Estimated by a model fitted to DFT

We ran estimated r2SCAN+rVV10 on cubic MgPd(100) on cubic Ni3Ge(100) and found that its work of separation per unit area is 3.5 J m⁻².

When cubic Co2MnGe(111) on cubic BAs(111)B is calculated with estimated r2SCAN+rVV10 (remark: this method failed a lab check: work of separation), the work of separation per unit area is 3.3 J m⁻².

We ran estimated r2SCAN+rVV10 on monoclinic LaNbO4(22-1) on monoclinic MgGeO3(11-1) and found that its work of separation per unit area is 1.3 J m⁻².

We ran estimated r2SCAN+rVV10 on Im-3m Li(111) on Fm-3m Ag(110) and found that its work of separation per unit area is 2.1 J m⁻².

When I-42m V3S(101) on C2/c BiVO4(110) is calculated with estimated r2SCAN+rVV10 (remark: this method failed a lab check: work of separation), the work of separation per unit area is 2.4 J m⁻².

We ran estimated r2SCAN+rVV10 on Mg(0001) on Si-ended RuSi(111) (caesium chloride structure) (remark: this method has passed no lab check, and failed one on pairs that react) and found that its interface separation energy is 2.1 J m⁻².

When orthorhombic Zr2Se(100) on tetragonal NbAs(103) is calculated with estimated r2SCAN+rVV10, the work of separation per unit area is 2.1 J m⁻².

When tetragonal Hf2Si(001) on cubic TiW(110) [bcc (110)] is calculated with estimated r2SCAN+rVV10, the work of separation per unit area is 4.1 J m⁻².

We ran estimated r2SCAN+rVV10 on RuAl(110) on VN(001) (rock salt structure) (remark: this method has passed no lab check, and failed one on pairs that react) and found that its interface separation energy is 2.5 J m⁻².

We ran estimated r2SCAN+rVV10 on hexagonal Pt2B(10-10) on rhombohedral Ba3Nb2O8(0001) (remark: this method failed a lab check: work of separation) and found that its work of separation per unit area is 0.6 J m⁻².

When cubic Mo3Si(100) on cubic Cu(110) is calculated with estimated r2SCAN+rVV10, the work of separation per unit area is 4 J m⁻².

When hexagonal La10Si8O3(10-10) on cubic InTe(100) is calculated with estimated r2SCAN+rVV10, the work of separation per unit area is 1.3 J m⁻².

We ran estimated r2SCAN+rVV10 on cubic HoHg(100) on tetragonal GeO2(100) (remark: this method failed a lab check: work of separation) and found that its work of separation per unit area is 4 J m⁻².

When orthorhombic CrB(021) on trigonal SrMg2Bi2(0001) is calculated with estimated r2SCAN+rVV10 (remark: this method failed a lab check: work of separation), the work of separation per unit area is 2 J m⁻².

When hexagonal Hf2S(10-10) on cubic SrF2(110) is calculated with estimated r2SCAN+rVV10 (remark: this method failed a lab check: work of separation), the work of separation per unit area is 0.6 J m⁻².

When R-3m Bi(0001) on Fd-3m Ge(110) is calculated with estimated r2SCAN+rVV10 (remark: this method failed a lab check: work of separation), the work of separation per unit area is 0.7 J m⁻².

We ran estimated r2SCAN+rVV10 on Ca(001) on Si3N4(10−10) (β-silicon nitride structure) (remark: this method failed its lab check) and found that its interface separation energy is 2 J m⁻².

We ran estimated r2SCAN+rVV10 on cubic ScS(100) on tetragonal Fe2B(001) and found that its work of separation per unit area is 2.8 J m⁻².

When R-3m KLaO2(10-14) on Fd-3m MgIn2S4(100) is calculated with estimated r2SCAN+rVV10, the work of separation per unit area is 0.7 J m⁻².

When P63/mmc Hf(10-10) on P4/nmm InBi(001) is calculated with estimated r2SCAN+rVV10, the work of separation per unit area is 2 J m⁻².

We ran estimated r2SCAN+rVV10 on monoclinic HfO2(10-1) on tetragonal SrZnF4(101) and found that its work of separation per unit area is 1.6 J m⁻².

When hexagonal HfB2(10-11) on tetragonal TaRu(101) is calculated with estimated r2SCAN+rVV10, the work of separation per unit area is 5.2 J m⁻².

When orthorhombic HfGe2(010) on TaN(10-11) (P-62m) is calculated with estimated r2SCAN+rVV10, the work of separation per unit area is 3.1 J m⁻².

When cubic NdHg(111) on cubic PdCu3(111) is calculated with estimated r2SCAN+rVV10, the work of separation per unit area is 2.5 J m⁻².

We ran estimated r2SCAN+rVV10 on cubic TiRe(100) on cubic Ti3AlN(110) and found that its work of separation per unit area is 5.8 J m⁻².

We ran estimated r2SCAN+rVV10 on cubic FeNi3(100) on tetragonal MgGeP2(001) (remark: this method failed a lab check: work of separation) and found that its work of separation per unit area is 3.3 J m⁻².

When Pm-3m ScF3(110) on R-3m Ba3As2O8(01-12) is calculated with estimated r2SCAN+rVV10, the work of separation per unit area is 1.2 J m⁻².

When P21/m ZrSe3(001) on Cc Cu2SiSe3(010) is calculated with estimated r2SCAN+rVV10, the work of separation per unit area is 0.3 J m⁻².

We ran estimated r2SCAN+rVV10 on cubic Mg2Ge(111) on cubic ZnSe(110) and found that its work of separation per unit area is 0.6 J m⁻².

When cubic TbAs(100) on cubic Nb(110) is calculated with estimated r2SCAN+rVV10, the work of separation per unit area is 2.5 J m⁻².

When cubic Mo3Ge(111) on tetragonal In(101) is calculated with estimated r2SCAN+rVV10, the work of separation per unit area is 2.9 J m⁻².

When Fm-3m La(100) on Pm-3m SrTl(100) is calculated with estimated r2SCAN+rVV10, the work of separation per unit area is 1.9 J m⁻².